At the ML-r2SCAN level, the (001) surface of Zn2GaCoPt3 (P4/mmm) shows a surface formation energy of 1.56 J/m^2.
At the ML-r2SCAN level, the (131) ordered ScGa$_{1.5}$Al$_{0.5}$ surface (Cmmm, #65) shows a surface formation energy of 1.18 J/m^2.